## Ba3W2O9 in R-3c
ML-r2SCAN meta-GGA results
formation energy: -2.9 eV per atom

## KSc3O5 in P-6m2
ML-HSE06 hybrid DFT results
formation energy: -3.3 eV per atom

## TbScS3 in Pnma
ML-vdW-DF3-opt2 results
formation energy: -2.2 eV per atom

## TmGaN2 in Pmc21
ML-r2SCAN meta-GGA results
formation energy: -1.2 eV per atom